Machine-learning estimates for known or invented materials (not first-principles results)

compound	symmetry	functional	result
rhombohedral La3Zr2AlGa2Rh7	No. 148	ML-r²SCAN	ω_p,max 3.12 eV
monoclinic Mg2RuO4	No. 10	ML-r²SCAN	ferromagnetic stabilization energy relative to the lowest competing magnetic order -16 meV per magnetic atom